None of the values below was calculated or measured; each is a machine-learned estimate of what the named method would yield. Some random noise has been added.

System: a vacancy of Be next to interstitial Na in wurtzite BeO (P63mc); functional: surrogate HSE06; Eb (neutral pair from neutral constituents, positive if bound): 10.3 eV.
The surrogate r2SCAN+rVV10 result for the relaxed adhesion energy (work per area to split the interface, minimized over which surface keeps the impurity) of Os(0001) in contact with Ni₂Si(210) (Co2Si structure) across an interface containing S at 3/4 monolayer coverage (remark: this method has passed no lab check, and failed one on pairs that react) is about 2.08 J/m2.
Note that the surrogate HSE06 binding energy of the complex (positive = bound) for neutral defects for the Co-Fe pair (Coᵢ–Fe_Si) in zinc-blende Si₀.₅Ge₀.₅ (an ordered alloy) is about 1.8 eV.
In this work, the E_bind for neutral pair from neutral constituents (positive = bound) for a substitutional C impurity at the O site neighboring a substitutional N impurity at the O site (C_O–N_O) in theta-Al2O3 at the surrogate HSE06 level is about 0.8 eV.
Evaluating the energy of segregation (dopant at the optimal interface site minus dopant in the semiconductor) for N on a host lattice site at the buried interface of Yb₃Si₅-covered SiGe(001) (remark: an idealized interface) with surrogate r2SCAN gives -3.2 eV.
With exchange and correlation described by surrogate r2SCAN+rVV10, the relaxed interfacial work of separation for the Hf(0001)/HfO₂(111) (baddeleyite structure) interface after the addition of 0.61 ML of N (remark: this method failed a lab check: a work of adhesion's change between two substrates) is 2.3 J/m2.
The interfacial work of separation (both surfaces relaxed, impurity retained by the one that binds it more strongly) for TaN-terminated Ta₂N(1̄21̄1) (ε-Fe2N structure) covered first with a sheet density of 1.3e15 Cl atoms per cm² and then with Sr(111) (remark: not checked against measurements), according to surrogate r2SCAN, is 0.40 J/m2.
The interface segregation energy that surrogate r2SCAN assigns to one Ta atom in an interstitial position at the plane of contact between Yb and SiGe(110) (remark: an idealized interface) is about -2.1 eV.
The value we adopt for the surrogate HSE06 binding energy (positive if they attract) (between neutral defects) of Br on Ge's site next to Mg on Si's site in zinc-blende SiGe (F-43m, an ordered alloy) is 2.96 eV.
The surrogate HSE06 binding energy of the complex for neutral defects (> 0 is attractive) for the Moᵢ–Co_Si pair in Si is about 2.60 eV.
Surrogate r2SCAN puts the interface segregation energy (referenced to the dopant inside the semiconductor, negative if the best interface site attracts it) for a single Li interstitial at the plane of contact between amorphous Zr₀.₉Al₀.₁O₁.₉₅ and Si(001) (remark: an idealized interface; a learned potential made the glass) at -1.73 eV.
For the Pt (fcc)/Si(110) interface with the Ge_Si substitutional defect (remark: an idealized interface), the interface segregation energy (referenced to the dopant inside the semiconductor, negative if the best interface site attracts it) at the surrogate r2SCAN level of theory is about 0.04 eV.
With exchange and correlation described by surrogate HSE06, the complex binding energy for neutral pair from neutral constituents (> 0 is attractive) for a defect pair of a substitutional Ag atom and a substitutional Y atom in silicon is 1.7 eV.
[surrogate r2SCAN+rVV10] The work of separation for YF₃(001) (β-YF3 structure) covered first with an amount of Si equivalent to 2/3 ML and then with Ag(111) (remark: this method failed a lab check: a work of adhesion's change between two substrates) is 0.56 J/m2.
